- BiVO4 in No. 88, Sm incorporated on the Bi sublattice (Sm_Bi), in the growth that favours it most: ML-r2SCAN with HSE06 band edges (remark: further charges may be stable) formation energy with the Fermi level at midgap 0.13 eV
- ZnSnSb2 in No. 122, Zn monovacancy (V_Zn), in the growth that favours it most: ML-r2SCAN with HSE06 band edges (remark: further charges may be stable) formation energy with the Fermi level at midgap 0.92 eV
- Mg2Te3O8 in No. 15, Li incorporated on the Mg sublattice (Li_Mg), in the growth that favours it most: ML-r2SCAN with HSE06 band edges (remark: further charges may be stable) formation energy with the Fermi level at midgap 0.05 eV
- Ba2Sc2O5 in C2/m, interstitial O: an ML model of the study of a defect (r2SCAN, against HSE06's band edges) (remark: further charges may be stable) defect formation energy E_f (EF at midgap, most favorable chemical potentials) 0.54 eV